Learned estimates of DFT results for materials that may not exist (not simulated directly):

[ML-r2SCAN meta-GGA] In₂GaSi (Fm-3m): cohesive energy = 2.77 eV/atom
[ML-r2SCAN meta-GGA] Li₂SrTe₂ (I4/mmm): cohesive energy = 3.37 eV/atom
[ML-r2SCAN meta-GGA] Ni₁₇Cd₆Sn₃ (P-3): cohesive energy = 3.70 eV/atom
[ML-r2SCAN meta-GGA] MgRu₃ (P6₃/mmc): cohesive energy = 5.01 eV/atom